A fitted model's guesses for possibly hypothetical materials (not first-principles results).

When Al6In2MgZn12 (P312, trigonal) is calculated with ML-r2SCAN, the stiffness matrix element C11 is 107 GPa.

We ran ML-r2SCAN on Ti2Rh2Si3 (C2/m) and found that its stiffness matrix element C11 is 282 GPa.

We ran ML-r2SCAN on Sc2Ga3N5 (Pmn21) and found that its stiffness matrix element C11 is 295 GPa.

We ran ML-r2SCAN+rVV10 on C6H5AsSb2O2 (P-1, triclinic) and found that its stiffness matrix element C11 is 38 GPa.

When NiRhTeO6 (P42nm) is calculated with ML-r2SCAN+U, the stiffness matrix element C11 is 255 GPa.

We ran ML-r2SCAN on NiSn5Zr2 (P42/mnm, tetragonal) and found that its stiffness matrix element C11 is 155 GPa.

When Ca3Tl (Pm-3m, cubic) is calculated with ML-r2SCAN, the stiffness matrix element C11 is 47 GPa.

When CuMg3Sn2S8 (Imm2) is calculated with ML-r2SCAN, the stiffness matrix element C11 is 105 GPa.

We ran ML-r2SCAN on Co3Hf4Ir (I4/mmm, tetragonal) and found that its stiffness matrix element C11 is 279 GPa.

When Ga2NbRh3 (P4/mmm, tetragonal) is calculated with ML-r2SCAN, the stiffness matrix element C11 is 380 GPa.

When OsTa2W (Fm-3m, cubic) is calculated with ML-r2SCAN, the stiffness matrix element C11 is 531 GPa.

We ran ML-r2SCAN+rVV10 on Ge2H4Mg3O9 (P63cm, hexagonal) and found that its stiffness matrix element C11 is 188 GPa.

When Pb2WMoO6 (P21/c) is calculated with ML-r2SCAN+U, the stiffness matrix element C11 is 228 GPa.

We ran ML-r2SCAN on NbAuAl (P4/nmm) and found that its stiffness matrix element C11 is 211 GPa.

When AuRhSc (P63mc, hexagonal) is calculated with ML-r2SCAN, the stiffness matrix element C11 is 221 GPa.

When Er2O4Zn (Pnma, orthorhombic) is calculated with ML-r2SCAN, the stiffness matrix element C11 is 194 GPa.